These calculated values have been blurred a little, so none is exact

compound; case; functional; migration barrier (in all three dimensions) [eV]
zinc-blende ZnTe; mobile interstitial Mg in charge state +2; approximate HSE06; 0.24